According to ML-DFT-r2SCAN, ZnSiAg₂W₃S₁₀ [Pmn2₁, no. 31] has a total (electronic + ionic) dielectric constant of 9.5.
At the ML-DFT-r2SCAN level, a (103̄)-oriented surface of Na₃Tl₃Lu₄O₉ [P2₁/m, no. 11] shows a surface formation energy of 0.56 J m-2.